Values estimated by a neural network for known or invented materials.

Task: estimate the ML-hybrid DFT (HSE06) result for Sr6Ca3TeIrO14 (P21, monoclinic).
Answer: predicted band-gap energy 1.98 eV

Q: What does ML-hybrid DFT (HSE06) give for orthorhombic silver selenogallate?
A: The predicted band-gap energy is 1.56 eV.

Q: What does an ML model of an optimally tuned hybrid with spin-orbit coupling give for BLuCuTe3 (Cmcm, orthorhombic)?
A: The predicted band-gap energy is 1.16 eV.

Task: estimate the ML-hybrid DFT (HSE06) result for K3BAsP (Cc, monoclinic).
Answer: predicted band-gap energy 2.41 eV

Q: What does ML-hybrid DFT (HSE06) give for Ca3B4O9 (Cmm2, orthorhombic)?
A: The predicted band-gap energy is 7.13 eV.

Q: What does ML-hybrid DFT (HSE06) give for HfTaVN (P1, triclinic)?
A: The predicted band-gap energy is 0.00 eV.

Q: What does ML-hybrid DFT (HSE06) give for Zr7CrCo7Pd14O44 (P1, triclinic)?
A: The predicted band-gap energy is 1.55 eV.

Task: estimate the ML-hybrid DFT (HSE06) result for Co4MnS8 (F-43m).
Answer: predicted band-gap energy 0.00 eV

Q: What does ML-hybrid DFT (HSE06) give for InCr2Te4 (Fd-3m, cubic)?
A: The predicted band-gap energy is 0.00 eV.

Task: estimate the ML-hybrid DFT (HSE06) result for CaMg2B30C6N24 (P-3).
Answer: predicted band-gap energy 1.63 eV

Q: What does ML-hybrid DFT (HSE06) give for K2Pt3Se4 (Fmmm, orthorhombic)?
A: The predicted band-gap energy is 1.78 eV.

Q: What does ML-hybrid DFT (HSE06) give for HScCr2O8 (I-4m2)?
A: The predicted band-gap energy is 3.19 eV.